Q: What does ML-r²SCAN give for Li3BN2 in Ia-3?
A: The bulk modulus of elasticity is 80 GPa.

Q: What does ML-r²SCAN give for Ti3In6Ni4W3 in Pc, #7?
A: The bulk modulus of elasticity is 133 GPa.

Task: estimate the ML-r²SCAN result for V2CrCoPd in C2.
Answer: bulk modulus of elasticity 139 GPa

Task: estimate the ML-r²SCAN result for La8Rh5Au in I-4, #82.
Answer: bulk modulus of elasticity 59 GPa

Q: What does ML-r²SCAN+rVV10 give for Ag3TaTe4 in P-43m?
A: The bulk modulus of elasticity is 22 GPa.

Q: What does ML-r²SCAN+U give for Na2Ba6Mn2Ru2O17 in P6_3/mmc, #194?
A: The bulk modulus of elasticity is 85 GPa.

Task: estimate the ML-r²SCAN result for Al2Cr4Cu4IrRh in P6_3/mmc, #194.
Answer: bulk modulus of elasticity 150 GPa

Task: estimate the ML-r²SCAN+rVV10 result for SrLaAgSe3 in Cmcm.
Answer: bulk modulus of elasticity 44 GPa

Q: What does ML-r²SCAN give for GdLuS3 in Cmcm?
A: The bulk modulus of elasticity is 82 GPa.

Task: estimate the ML-r²SCAN result for SrYPt2In4 in Amm2, #38.
Answer: bulk modulus of elasticity 78 GPa

Q: What does ML-r²SCAN+rVV10 give for Ca3Sb2Se in P-3m1?
A: The bulk modulus of elasticity is 46 GPa.

Q: What does ML-r²SCAN give for Y9Lu3AlNi3C2 in Fm-3m?
A: The bulk modulus of elasticity is 70 GPa.

Q: What does ML-r²SCAN give for FeCa2O7 in P4/mnc, #128?
A: The bulk modulus of elasticity is 87 GPa.

Q: What does ML-r²SCAN+rVV10 give for C9H15N9OCd in Cc, #9?
A: The bulk modulus of elasticity is 15 GPa.

Task: estimate the ML-r²SCAN result for Ac2TiP3 in I4/mmm.
Answer: bulk modulus of elasticity 73 GPa

Q: What does ML-r²SCAN+U give for Ba3HfSe5 in I4/mcm?
A: The bulk modulus of elasticity is 37 GPa.

Task: estimate the ML-r²SCAN result for LaYCo10 in Pmmm, #47.
Answer: bulk modulus of elasticity 133 GPa

Q: What does ML-r²SCAN give for Y3Sc3IrB2 in P-62m?
A: The bulk modulus of elasticity is 83 GPa.

Q: What does ML-r²SCAN give for ScGeCu6 in Fm-3m, #225?
A: The bulk modulus of elasticity is 131 GPa.

Task: estimate the ML-r²SCAN result for RaGeV2O8 in C2/m, #12.
Answer: bulk modulus of elasticity 53 GPa

Task: estimate the ML-r²SCAN result for Sc5Hg2B8 in Immm.
Answer: bulk modulus of elasticity 137 GPa

Task: estimate the ML-r²SCAN result for CaMg2Ag in Cmcm, #63.
Answer: bulk modulus of elasticity 40 GPa

Q: What does ML-r²SCAN give for Ca3CP in Cmcm, #63?
A: The bulk modulus of elasticity is 46 GPa.

Q: What does ML-r²SCAN give for La3Zn14Sn2Ir5 in Pmmm, #47?
A: The bulk modulus of elasticity is 116 GPa.